Formula & Symmetry & Method & Plasma energy ħω_p [eV] \\
\hline
orthorhombic FeCo$_{4}$Pd$_{2}$ & Cmmm, no. 65 & ML-r2SCAN meta-GGA & 6.1 \\
orthorhombic YSc$_{3}$Pt$_{2}$ & Pmc2$_{1}$, no. 26 & ML-r2SCAN meta-GGA & 2.0 \\
monoclinic Pd$_{2}$La$_{5}$Zn$_{2}$ & C2/m, no. 12 & ML-r2SCAN meta-GGA & 2.3 \\
orthorhombic Ti$_{3}$MoN$_{5}$ & Cmcm, no. 63 & ML-r2SCAN meta-GGA & 3.0 \\
CoNi7Ag3Pd & C2/m & ML-r2SCAN meta-GGA & 5.3 \\
orthorhombic Ho$_{3}$Cu$_{4}$Sn$_{4}$ & Immm, no. 71 & ML-r2SCAN meta-GGA & 3.2 \\
monoclinic Ca$_{3}$Pd$_{7}$Sb$_{4}$ & C2/m, no. 12 & ML-r2SCAN meta-GGA & 3.1 \\
hexagonal Ba$_{2}$AuCuBi$_{2}$ & P$\bar{6}$m2, no. 187 & ML-r²SCAN+rVV10 & 0.7 \\